BaAl$_4$Cd$_7$Au$_4$S$_{16}$ in R3, rhombohedral, temperature: 300 / ML-r²SCAN+rVV10 / κ$_L$ (avg., isotopically pure, 300 K, r2SCAN-BTE): 0.4 W m-1 K-1